# Properties predicted by machine learning for real and hypothetical materials

We ran ML-r2SCAN+U on MnTaVO₆ (0001) (P3̄1c) and found that its surface energy is 0.69 J/m².
When Hf₃Fe₂HgTe₉ (Pnma) is calculated with ML-r2SCAN+U, the mean electron effective mass is 1.21 electron masses.
We ran ML-HSE06 on Mg₂Cd₄Te₆As₂S₃ (P2₁) and found that its estimated band gap is 1.65 eV.
We ran an ML model of a dielectric-dependent hybrid + SOC on the interface of Ba₀.₅Pb₀.₅HfO₃ with KTa₀.₅Nb₀.₅O₃, pseudomorphic on SrTiO₃(001) (remark: this method failed a lab check) and found that its electron barrier from the first layer into the second is -1.29 eV.